Rough figures, taken from calculations and perturbed at random.

Approximate r2SCAN meta-GGA E_mig for 3D diffusion for vacancy-mediated Si diffusion on the Zn sublattice in ZnSe (q=0): 2.08 eV.
We report the approximate HSE06 hybrid DFT binding energy of the complex for neutral defects (> 0 is attractive) for a nearest-neighbor Lu_Hf–Mg_Hf pair in baddeleyite-type HfO₂ (remark: the host may rearrange around Lu_Hf–Mg_Hf(0)) as about 0.82 eV.
Using approximate HSE06 hybrid DFT, we find that the binding energy of the complex for EF at the CBM (> 0 is attractive) for a nearest-neighbor Ge_Ga–V_Ga pair in β-Ga₂O₃ (C2/m, #12) (remark: v_Ga can rearrange into a lower defect) is 1.79 eV.
In the case of a nearest-neighbor Mg_Hf–V_O pair in m-HfO₂, the energy of the lowest-lying structure found with net charge 0 and pair distance 3.57 Å, referenced to the closest pair from approximate r2SCAN meta-GGA is about 0.76 eV.
The approximate r2SCAN+rVV10 with HSE06 band edges result for the VBO (CeO₂ relative to Si₃Ge) of Fm-3m CeO2(110) on P-4m2 Si3Ge(112) [diamond structure (110)] is -2.5 eV.
The predicted binding energy of the complex for Cl_O⁻ + Zn_Cu⁰ → (Cl_O-Zn_Cu)⁻ (> 0 is attractive) for a nearest-neighbor Cl_O–Zn_Cu pair in Cu₂O (Pn3̄m, #224) (remark: the host may rearrange around Cl_O–Zn_Cu(-1); the host may rearrange around Cl_O(-1)), using approximate HSE06 hybrid DFT, is about 1.2 eV.
The approximate PBE0 binding energy of the complex for N_O²⁺ + Sr_La⁻ → (N_O-Sr_La)⁺ (> 0 is attractive) for N on O's site next to Sr on La's site in hexagonal La2O3 (P-3m1) (remark: the host may rearrange around N_O–Sr_La(+1); the host may rearrange around N_O(+2)) is 0.7 eV.
Going by approximate r2SCAN meta-GGA, the energy of the lowest-lying structure found with net charge 0 and pair distance 3.23 Å, referenced to the closest pair for a vacancy of Ga next to a vacancy of N in wurtzite GaN (P63mc) should be 1.38 eV.
Q: What is the approximate r2SCAN (VASP, relaxed, k points: 4) segregation energy with respect to a bulk site for S_Si at the a-Ti₀.₅₀Si₀.₅₀/Si contact (plane 3, site 2, 4 Si neighbours, sample 21)? A: -1.2 eV.
The Schottky barrier height for holes that approximate r2SCAN with HSE06 band edges assigns to Ta₂Ni on top of diamond (111) (remark: this method failed its lab check) is about 1.73 eV.
Modelling a nearest-neighbor C_N–Ti_Si pair in β-Si₃N₄ with approximate HSE06 hybrid DFT, one finds that the binding energy of the complex for neutral defects (> 0 is attractive) is about -0.25 eV.
With approximate HSE06 hybrid DFT, the binding energy of the complex for EF at midgap (> 0 is attractive) for a nearest-neighbor Ca_Ga–Zn_Ga pair in β-Ga₂O₃ is about -0.73 eV.
The short answer is that the approximate HSE06 with spin–orbit coupling CBO (Zn₀.₅₆₂₅Mg₀.₄₃₇₅S₀.₆₈₇₅Se₀.₃₁₂₅ relative to MgS) for the MgS/Zn₀.₅₆₂₅Mg₀.₄₃₇₅S₀.₆₈₇₅Se₀.₃₁₂₅ heterojunction on MgS(001) is about -0.35 eV.
